Surrogate-model predictions

At the ML-predicted HSE06 level, Zr substituting for La paired with a missing O atom in rhombohedral LaAlO3 (R-3c) shows a binding energy of the pair in charge state +2 of 0.08 eV. At the ML-estimated HSE06 level, the nearest-neighbour pair of a single Cu atom replacing Sn and Al substituting for Sn in rutile SnO2 (P42/mnm) (remark: shallow levels aren't counted) shows a ε(-2/-3) referenced to the valence band edge of 2.11 eV. According to surrogate HSE06, a complex of interstitial F and a single N atom replacing C at nearest-neighbour separation in C (Fd-3m) (remark: shallow levels aren't counted) has a thermodynamic -1/-2 level above the valence band of 5.21 eV. At the ML-predicted r2SCAN level, the interstitial W atom, q = +6 in In2O3 (bixbyite) shows a migration energy of 1.99 eV. According to ML-estimated HSE06, the first-neighbour pair formed by an extra H atom between lattice sites and substitutional Sn on the Mo site in 2H-MoS2 has a binding energy (positive if they attract) (Sn_Mo(-2) + H_i(+1) → Sn_Mo–H_i(-1)) of 1.39 eV. According to ML-r2SCAN, interstitial Ru carrying total charge +3 in garnet Y3Al5O12 has a migration barrier of 1.35 eV. According to ML-predicted HSE06, a vacant As site next to a Mn interstitial in zinc-blende GaAs (F-43m) (remark: shallow levels aren't counted) has a position of the +2/+1 level above the VBM of 0.32 eV. According to estimated HSE06, Be on Zr's site next to Ti on Si's site in ZrSiO4 (I41/amd) has a pair binding energy at total charge +1 of 0.84 eV. According to ML-estimated HSE06, Mg on Si's site next to interstitial Cu in 4H-SiC (P63mc) has a complex binding energy, Mg_Si(-2) + Cu_i(+1) → Mg_Si–Cu_i(-1) of 1.7 eV. According to estimated HSE06, Be on the Sn sublattice next to interstitial Cl in alpha-SnO (P4/nmm) has a binding energy (Fermi level at the conduction band's bottom) of 1.02 eV. At the ML-predicted HSE06 level, a complex of Cd at a Ga site and a La atom occupying a Ga site in wurtzite GaN (remark: shallow levels aren't counted) shows a thermodynamic 0/-1 level above the valence band of 0.77 eV. At the ML-HSE06 level, the nearest-neighbour configuration of Ta on the Hf sublattice and Se at a site normally held by O in Hf0.5Zr0.5O2 in hafnia's polar orthorhombic form, with Hf and Zr in alternate (001) planes shows a binding energy of the pair in charge state +5 of -0.32 eV. At the ML-estimated HSE06 level, the first-neighbour pair formed by a vacant Al site and a vacancy on the Al sublattice in α-Al2O3 (R-3c) (remark: shallow levels aren't counted) shows a E(-4/-5) − E_VBM of 2.81 eV. At the ML-HSE06 level, B substituting for In directly beside substitutional Na on the In site in CuAu-I ordered InGaAs2 (P-4m2) (an ordered alloy) shows a stabilization energy of the pair in B_In(0) + Na_In(-1) → B_In–Na_In(-1) of 0.3 eV. According to estimated r2SCAN, Sc_int carrying total charge +3 in orthorhombic Si2N2O has a migration energy of 1.01 eV. At the ML-predicted HSE06 level, a defect pair of Mg replacing Ga and interstitial vanadium in beta-Ga2O3 (C2/m) shows a binding energy (positive if they attract) (Mg_Ga(-1) + vanadium_i(+1) → Mg_Ga–vanadium_i(0)) of 0.67 eV.